Estimated by a model fitted to DFT

anatase (titania), Lu substituting for Ti complexed with the vanadium interstitial / ML-estimated HSE06 / binding energy (positive if they attract) (between neutral defects): 2.75 eV
α-Al2O3 [R-3c], complex of scandium substituting for aluminum and substitutional titanium on the aluminum sublattice / ML-predicted HSE06 / reaction energy gain for Sc_Al(-1) + Ti_Al(-1) → Sc_Al–Ti_Al(-2): 0.41 eV
β-Ga2O3, complex of substitutional selenium on the oxygen sublattice and interstitial lithium / ML-HSE06 / binding energy for Se_O(+4) + Li_i(+1) → Se_O–Li_i(+5): -0.93 eV
ZnTe [F-43m], migration of interstitial Br, zinc-blende, charge -1 / surrogate HSE06 / energy barrier for diffusion (excluding formation): 0.99 eV
wurtzite GaN [P63mc], Sr-on-Ga substitution directly beside one C atom in place of a host N atom / ML-predicted HSE06 / charge-conserving binding energy for C_N(0) + Sr_Ga(0) → C_N–Sr_Ga(0): 0.84 eV
polar orthorhombic HfO2 [Pca21], vacant Hf site with one B atom in place of a host Hf atom as its nearest neighbour / surrogate HSE06 (remark: shallow levels aren't counted) / E(-3/-5) − E_VBM: 2.24 eV
α-quartz SiO2, Mg on Si's site next to interstitial O / surrogate HSE06 (remark: shallow levels aren't counted) / transition level for 0/-1 relative to the VBM: 2.66 eV
zinc-blende BAs, Si on B's site next to Ta on B's site / ML-estimated HSE06 (remark: shallow levels aren't counted) / position of the +1/0 level above the VBM: 1.81 eV
zinc-blende ZnSe, Zr_i [+4] / surrogate r2SCAN / migration barrier: 1.75 eV
SrTiO3 [I4/mcm], +1 state of interstitial N atoms, tetragonal / ML-predicted r2SCAN / migration barrier: 1.1 eV
rutile GeO2, Hf on Ge's site next to Sr on Ge's site / estimated HSE06 / binding energy (positive if they attract) (Fermi level at the valence band's top): 0.28 eV
2H-MoS2, Sr_Mo-Ta_Mo pair / surrogate HSE06 (remark: shallow levels aren't counted) / ε(-1/-2) − E_V: 0.82 eV
diamond-cubic Ge, nearest-neighbour pair of Zn on the Ge sublattice and substitutional Al on the Ge site / ML-predicted HSE06 / binding energy of the complex formed via Al_Ge(-1) + Zn_Ge(-2) + 2 h⁺ → Al_Ge–Zn_Ge(-1): -0.13 eV
silicon, complex of Ag in place of one Si atom and a F atom at an interstitial site / ML-estimated HSE06 (remark: shallow levels aren't counted) / energy of the +1/0 transition below the conduction band bottom: 0.7 eV
Cu2O [Pn-3m], Pd on interstitial sites [0], cuprite / estimated HSE06 / energy barrier for diffusion (excluding formation): 0.56 eV
tungstenite (WS2) [P63/mmc], nearest-neighbour pair of Mn occupying one W site and a single S vacancy / ML-HSE06 / binding energy (positive if they attract) (Fermi level at the conduction band's bottom): 0.13 eV
diamond, Ru_C-V_C pair with charge -1 / ML-estimated HSE06 / activation energy for migration: 7.55 eV
zinc-blende GaAs, W in place of one Ga atom paired with a H atom at an interstitial site / surrogate HSE06 / E_B (neutral): 1.7 eV
4H-SiC, interstitial F next to interstitial Mn / surrogate HSE06 / binding energy of the complex formed via F_i(-1) + Mn_i(0) → F_i–Mn_i(-1): 0.57 eV
monoclinic ZrO2, Na in place of one Zr atom beside As in place of one Zr atom / ML-HSE06 (remark: shallow levels aren't counted) / (-4/-6) level measured from the valence band maximum: 5.16 eV
InGaZnO4 [P2/m], Hf_Ga-Sb_In complex, an ordered alloy / ML-HSE06 / energy gain upon Hf_Ga(+1) + Sb_In(+2) → Hf_Ga–Sb_In(+3): -0.46 eV
hexagonal La2O3 [P-3m1], Cl on O's site next to Nb on La's site / ML-predicted HSE06 (remark: shallow levels aren't counted) / energy of the +1/0 transition above the valence band top: 4.69 eV
B1 MgO, nearest-neighbor pair of a V_Mg vacancy and the Mg vacancy / estimated HSE06 (remark: shallow levels aren't counted) / transition level above valence band (-2/-3): 2.05 eV
c-In2O3, Br_O substitution next to substitutional nitrogen on the oxygen sublattice / ML-predicted HSE06 / binding energy (attraction positive) for Br_O(+1) + N_O(-1) → Br_O–N_O(0): 0.63 eV